Surrogate-model predictions

* bixbyite In2O3 (Ia-3), Nb on In's site next to interstitial O: estimated HSE06 (remark: shallow levels aren't counted) transition level above valence band (+2/0) 1.63 eV
* ZB GaAs, Sb_Ga substitutional defect next to Nb at a site normally held by Ga: ML-estimated HSE06 (remark: shallow levels aren't counted) transition level above valence band (+3/+2) 0.1 eV
* zinc-blende InP, one La atom in place of a host In atom and Ga occupying one P site side by side: ML-predicted HSE06 (remark: shallow levels aren't counted) thermodynamic 0/-1 level above the valence band 0.88 eV
* low quartz (SiO2), nearest-neighbor pair of Se replacing an O atom and a Ga atom occupying a Si site: estimated HSE06 (remark: shallow levels aren't counted) transition level above valence band (0/-1) 3.17 eV
* bulk hexagonal BN, extra F atom between lattice sites and S at a site normally held by N on neighbouring sites: ML-estimated HSE06 (remark: shallow levels aren't counted) +2/0 ionization level above the VBM 0.13 eV
* bixbyite Sc2O3, vacancy of Sc next to interstitial C: ML-HSE06 (remark: shallow levels aren't counted) transition level above valence band (-1/-2) 4.28 eV
* Hf0.5Zr0.5O2 in hafnia's polar orthorhombic form, with Hf and Zr in alternate (001) planes, complex of a Hf_Zr substitution and Zn on the Hf site: ML-HSE06 (remark: shallow levels aren't counted) ε(0/-1) referenced to the valence band edge 1.08 eV
* diamond, nearest-neighbour pair of a single Te atom replacing C and Se on the C sublattice: ML-HSE06 (remark: shallow levels aren't counted) thermodynamic +2/+1 level above the valence band 2.37 eV
* HfSiO4 (I41/amd), C on Hf's site next to La on Si's site: ML-estimated HSE06 (remark: shallow levels aren't counted) E(+1/0) − E_VBM 1.27 eV
* sapphire (Al2O3), Hf_Al-S_O pair: ML-predicted HSE06 (remark: shallow levels aren't counted) transition level above valence band (+3/+2) 1.28 eV
* monoclinic HfO2 (P21/c), extra Hf atom between lattice sites directly beside the V_O defect: surrogate HSE06 (remark: shallow levels aren't counted) +1/0 ionization level above the VBM 4.51 eV
* InGaZnO4 (P2/m), beryllium atom occupying an indium site next to scandium at a zinc site, an ordered alloy: estimated HSE06 (remark: shallow levels aren't counted) location of ε(+1/0) above the valence band edge 0.49 eV
* cuprite Cu2O, Mg on Cu's site next to interstitial Fe: ML-estimated HSE06 (remark: shallow levels aren't counted) thermodynamic +2/+1 level above the valence band 0.53 eV
* rutile TiO2 (P42/mnm), substitutional Hf on the Ti sublattice next to substitutional Te on the O sublattice: ML-predicted HSE06 (remark: shallow levels aren't counted) transition level above valence band (+7/+6) 0.21 eV
* hexagonal GaN, Ag_Ga-In_Ga pair: ML-HSE06 (remark: shallow levels aren't counted) (0/-1) level measured from the valence band maximum 0.92 eV
* zinc-blende SiGe, 1NN complex of an interstitial Mn atom with the V_Si defect, an ordered alloy: surrogate HSE06 (remark: shallow levels aren't counted) transition level for +1/0 relative to the VBM 0.14 eV